Machine-learning estimates for real and hypothetical materials:

According to ML-r2SCAN+rVV10, Ra₂Rb₆I₃Br₂Cl₅ (space group C2) (calculated at 300 K) has an isotope-pure lattice thermal conductivity (LTC) of 0.50 W/m·K. According to ML-GW (G0W0 from r2SCAN), TeTa₂O₆ (space group C2/m) has an estimated band gap of 2.80 eV.